# Machine-learning estimates (not first-principles results)

[ML-r2SCAN] BiTlO3 (space group Pna21): electronic dielectric constant = 6.46
[ML-r2SCAN+rVV10] amorphous Si23.5Sr9.7Al4.1O62.8 (remark: a learned potential made the glass): mass density = 3.00 g/cm³